Machine-learning estimates, not calculations

film of Mg(0001) on β-NaFeO2-structured MgSiN<sub>2</sub>(100)
functional: ML-estimated r2SCAN+rVV10
remark: this method failed its lab check
work of separation (WoS): 1.48 J/m^2

C2/m NbSb<sub>2</sub>(10-1) on a Pm-3m TmTl(100) substrate
functional: ML-estimated r2SCAN+rVV10
work of interfacial separation: 2.41 J/m^2

Cmcm ZrSi(010) on Fd-3m LuIr2(111)
functional: ML-estimated r2SCAN+rVV10
work of interfacial separation: 4.23 J/m^2

Ce(001) on MgGa2O4(001) (spinel structure)
functional: ML-estimated r2SCAN+rVV10
remark: this method failed a lab check: a work of adhesion's change between two substrates
work of separation (WoS): 1.56 J/m^2

Pnma PtSi(101) on Ibam Ba2ZnBi2(011)
functional: ML-estimated r2SCAN+rVV10
remark: this method failed a lab check: work of separation
work of interfacial separation: 1.81 J/m^2

Fm-3m LiI(100) on a F-43m TiCoSb(110) substrate
functional: ML-estimated r2SCAN+rVV10
work of interfacial separation: 0.64 J/m^2

P6<sub>3</sub>/mmc Ti(0001) on an I4/mcm Co<sub>2</sub>B(101) substrate
functional: ML-estimated r2SCAN+rVV10
work of interfacial separation: 5.74 J/m^2

Pmmn Ag<sub>3</sub>Sn(001) on an I4<sub>1</sub>md NbP(001) substrate
functional: ML-estimated r2SCAN+rVV10
work of interfacial separation: 2.89 J/m^2

P63/mmc Nb2GaC(0001) on Fm-3m Co(100)
functional: ML-estimated r2SCAN+rVV10
work of interfacial separation: 4.74 J/m^2

P2<sub>1</sub>/c MoO<sub>2</sub>(100) on a P6<sub>3</sub>/mmc Ru(0001) substrate
functional: ML-estimated r2SCAN+rVV10
work of interfacial separation: 2.57 J/m^2

Im-3m Li(110) on a Cmcm CaTi<sub>2</sub>O<sub>4</sub>(010) substrate
functional: ML-estimated r2SCAN+rVV10
work of interfacial separation: 1.7 J/m^2

P4<sub>2</sub>/mnm RuO<sub>2</sub>(100) on a Pm-3m TiRu(111) substrate
functional: ML-estimated r2SCAN+rVV10
work of interfacial separation: 4.93 J/m^2

P4/mbm V<sub>3</sub>B<sub>2</sub>(110) on a P6/mmm TiB<sub>2</sub>(10-11) substrate
functional: ML-estimated r2SCAN+rVV10
work of interfacial separation: 5.43 J/m^2

Pnma PdGe(101) on a Pnma Cr<sub>3</sub>C(010) substrate
functional: ML-estimated r2SCAN+rVV10
work of interfacial separation: 4.19 J/m^2

Im-3m Na(111) on a P4/nmm BaHCl(001) substrate
functional: ML-estimated r2SCAN+rVV10
remark: this method failed a lab check: work of separation
work of interfacial separation: 0.16 J/m^2

Pnma SrNbO<sub>3</sub>(101) on a P6<sub>3</sub>/mmc Be(0001) substrate
functional: ML-estimated r2SCAN+rVV10
work of interfacial separation: 1.87 J/m^2

C2/m Ni<sub>3</sub>Sn<sub>4</sub>(001) on a P4/nmm TaMoN(001) substrate
functional: ML-estimated r2SCAN+rVV10
work of interfacial separation: 1.7 J/m^2

P63/mmc Be(0001) on F-43m GaSb(110)
functional: ML-estimated r2SCAN+rVV10
remark: this method failed a lab check: work of separation
work of interfacial separation: 1.18 J/m^2

P-3m1 HfTe<sub>2</sub>(0001) on an I4/mcm Hf<sub>2</sub>Ge(101) substrate
functional: ML-estimated r2SCAN+rVV10
work of interfacial separation: 1 J/m^2

I4/mcm Ba<sub>3</sub>SiO<sub>5</sub>(112) on a Fm-3m Li<sub>2</sub>Se(110) substrate
functional: ML-estimated r2SCAN+rVV10
work of interfacial separation: 0.49 J/m^2

R-3m MgB<sub>9</sub>N(10-11) on a P-3m1 La<sub>2</sub>O<sub>2</sub>S(0001) substrate
functional: ML-estimated r2SCAN+rVV10
work of interfacial separation: 1.81 J/m^2

Fm-3m Pd(110) on a Pm-3m CuAu<sub>3</sub>(100) substrate
functional: ML-estimated r2SCAN+rVV10
work of interfacial separation: 3.41 J/m^2

Fm-3m KI(100) on P42/nmc ZrO2(001)
functional: ML-estimated r2SCAN+rVV10
work of interfacial separation: 0.36 J/m^2

P4<sub>1</sub>2<sub>1</sub>2 Ti<sub>5</sub>Si<sub>4</sub>(101) on an I-42d SiO<sub>2</sub>(001) substrate
functional: ML-estimated r2SCAN+rVV10
remark: this method failed a lab check: work of separation
work of interfacial separation: 2.4 J/m^2